At the ML-r2SCAN+rVV10 level, a-Se$_{0.78}$Ge$_{0.18}$As$_{0.04}$ (remark: a learned potential made the glass) shows an E$_{form}$ of -0.1 eV per atom.
According to ML-r2SCAN+rVV10, amorphous silicon boron aluminum oxynitride (Si$_{0.49}$B$_{0.44}$Al$_{0.07}$O$_{0.909}$N$_{0.557}$) (remark: a learned potential made the glass) has an E$_{form}$ of -2.0 eV per atom.